ML estimates for possibly hypothetical materials:

According to ML-r²SCAN, amorphous germanium-tellurium-selenium (52 at.% Ge, 35 at.% Te and 13 at.% Se) (remark: a learned potential made the glass) has an ε$_s$ of 29. According to ML-r2SCAN+rVV10, RbSrSe2 in R-3m has a valence-band hole effective mass of 1.7 mₑ.